Rh(111) on SrF2(110) (fluorite structure) by ML-r2SCAN+rVV10 with HSE06 band edges => electron Schottky barrier 4.37 eV
W(110)/monoclinic tungsten trioxide-type WO3(010) stack by ML-r2SCAN+rVV10 with HSE06 band edges => electron Schottky barrier -0.15 eV
Tl(0001)/orthorhombic perovskite-type CaSnO3(001) stack by ML-r2SCAN+rVV10 with HSE06 band edges => electron Schottky barrier 0.73 eV
Pt(001)/andalusite-type Al2SiO5(101) stack by ML-r2SCAN+rVV10 with HSE06 band edges => electron Schottky barrier 3.63 eV
CuPd(110)/cubic perovskite-type KTaO3(110) stack by ML-r2SCAN+rVV10 with HSE06 band edges => electron Schottky barrier -0.05 eV
Cu(111)/β-YF3-type YF3(111) stack by ML-r2SCAN+rVV10 with HSE06 band edges => electron Schottky barrier 4.29 eV
Ta(110)/B-type pentoxide-type Ta2O5(111) stack by ML-r2SCAN+rVV10 with HSE06 band edges => electron Schottky barrier 0.65 eV
Ni(001)/scheelite-type SrMoO4(112) stack by ML-r2SCAN+rVV10 with HSE06 band edges => electron Schottky barrier 0.99 eV
Bi(0001)/In2O3(11−20) (corundum type) stack by ML-r2SCAN+rVV10 with HSE06 band edges => electron Schottky barrier -0.42 eV
NiAl(110)/valentinite-type Sb2O3(100) stack by ML-r2SCAN+rVV10 with HSE06 band edges => electron Schottky barrier 1.14 eV
Pb(111) on SrF2(110) (fluorite structure) by ML-r2SCAN+rVV10 with HSE06 band edges => electron Schottky barrier 3.95 eV
Ca(001)/SnO2-ended cubic perovskite-type BaSnO3(001) stack by ML-r2SCAN+rVV10 with HSE06 band edges => electron Schottky barrier -0.74 eV
Sb(0001)/zircon-type ScPO4(100) stack by ML-r2SCAN+rVV10 with HSE06 band edges => electron Schottky barrier 2.07 eV
Ag(111) on Y2O3(110) (bixbyite structure) by ML-r2SCAN+rVV10 with HSE06 band edges => electron Schottky barrier 2.78 eV
NiAl(110) on BiOCl(001) (matlockite structure) by ML-r2SCAN+rVV10 with HSE06 band edges => electron Schottky barrier 0.31 eV
Bi(0001)/rock salt-type NaF(110) stack by ML-r2SCAN+rVV10 with HSE06 band edges => electron Schottky barrier 4.17 eV